## K$_3$RbBa$_4$Ni$_4$Ir$_4$O$_{24}$ (space group P1), T/K = 300
ML-r2SCAN meta-GGA results
tunnelling percent of conductivity: 20.2

## Ti$_2$V$_6$WO$_{18}$ (space group P1), T/K = 300
ML-r2SCAN+U results
tunnelling percent of conductivity: 8.7

## Cs$_3$MnO$_3$ (space group P$\bar{1}$), T/K = 300
ML-r2SCAN+rVV10 results
tunnelling percent of conductivity: 21.6

## Na$_4$MnTl$_2$Se$_4$ (space group C2/c), T/K = 300
ML-r2SCAN+rVV10 results
tunnelling percent of conductivity: 36.6

## Ni3Mo2O9 (space group P-1), at 300 K
ML-r2SCAN meta-GGA results
tunnelling percent of conductivity: 17.6

## K3BiO4 (space group P-1), at 300 K
ML-r2SCAN meta-GGA results
tunnelling percent of conductivity: 26.3

## Cd$_4$Se$_3$S (space group Pmn2$_1$), T/K = 300
ML-r2SCAN+rVV10 results
tunnelling percent of conductivity: 2.7

## CoGeF6 (space group R-3), at 300 K
ML-r2SCAN+U results
tunnelling percent of conductivity: 4.7

## LaAsSe$_2$S$_2$ (space group P$\bar{1}$), T/K = 300
ML-r2SCAN+rVV10 results
tunnelling percent of conductivity: 7.2

## hexagonal perovskite Ba$_5$Nb$_4$O$_{15}$, T/K = 300
ML-r2SCAN meta-GGA results
tunnelling percent of conductivity: 21.5

## Sr$_3$Si$_6$O$_9$N$_4$ (space group P3), T/K = 300
ML-r2SCAN meta-GGA results
tunnelling percent of conductivity: 20.5

## Li$_5$PuO$_6$ (space group C2/m), T/K = 300
ML-r2SCAN meta-GGA results
tunnelling percent of conductivity: 17.5

## LaMoS$_4$ (space group C2/c), T/K = 300
ML-r2SCAN+U results
tunnelling percent of conductivity: 8.3

## La$_5$Sc$_9$Sb$_{12}$Pt$_2$O$_{41}$ (space group C2/c), T/K = 300
ML-r2SCAN meta-GGA results
tunnelling percent of conductivity: 23.3

## Er$_2$Sc$_4$Si$_2$GeO$_{15}$ (space group Pna2$_1$), T/K = 300
ML-r2SCAN meta-GGA results
tunnelling percent of conductivity: 22.1

## SrMgLaBiO$_6$ (space group Pc), T/K = 300
ML-r2SCAN meta-GGA results
tunnelling percent of conductivity: 12.8

## BaBi$_2$SnS$_6$ (space group R3), T/K = 300
ML-r2SCAN+rVV10 results
tunnelling percent of conductivity: 24.3

## CoInNb$_2$O$_8$ (space group C2/c), T/K = 300
ML-r2SCAN meta-GGA results
tunnelling percent of conductivity: 9.0

## BiCuO$_3$ (space group R3), T/K = 300
ML-r2SCAN+U results
tunnelling percent of conductivity: 9.4

## PdSe (palladium(II) selenide) (space group P4$_2$/mmc), T/K = 300
ML-r2SCAN meta-GGA results
tunnelling percent of conductivity: 0.3

## BaMgZnP2 (space group P21), at 300 K
ML-r2SCAN+rVV10 results
tunnelling percent of conductivity: 5.2

## Gd$_2$Mo$_2$O$_7$ (space group P1), T/K = 300
ML-r2SCAN+U+rVV10 results
tunnelling percent of conductivity: 12.0

## Ba$_3$Ti$_2$O$_7$ (space group I4/mmm), T/K = 300
ML-r2SCAN meta-GGA results
tunnelling percent of conductivity: 13.6

## Ba$_2$ZnAs$_2$ (space group Ibam), T/K = 300
ML-r2SCAN+rVV10 results
tunnelling percent of conductivity: 8.0